{"formula": "hexagonal GaBO3(10-10)", "sg": "P-62c", "xc": "ML-DFT-r2SCAN", "surface energy γ [J/m²]": 1.05}
{"formula": "alpha-Cu(IO3)2", "xc": "ML-r2SCAN+U", "shear modulus μ [GPa]": 21.4}
{"formula": "RaZn7O8", "sg": "P3m1", "case": "(11-20) surface", "xc": "ML-DFT-r2SCAN", "ionization potential (IP) [eV]": 5.22}
{"formula": "monoclinic BaSm2Be3Ag2O8(111)", "sg": "Cm", "xc": "ML-DFT-r2SCAN", "remark": "4f levels left out", "ionization potential (IP) [eV]": 4.72}
{"formula": "Al0.47Si0.3Zr0.23Ox glass", "xc": "ML-r2SCAN with HSE06's shift", "remark": "a learned potential made the glass; this method failed a lab check", "predicted band gap energy by the Tauc method [eV]": 5.63}
{"formula": "ZrV2Au", "sg": "Ama2", "xc": "ML-DFT-r2SCAN", "predicted bandgap energy [eV]": 0.00}
{"formula": "W3Ti–a-HfSiO4 interface", "xc": "ML-DFT-r2SCAN", "remark": "a learned potential made the glass; this method failed a lab check", "effective work function [eV]": 4.09}
{"formula": "VGe4CuGa2", "sg": "P4/mmm", "xc": "ML-DFT-r2SCAN", "plasma energy [eV]": 3.65}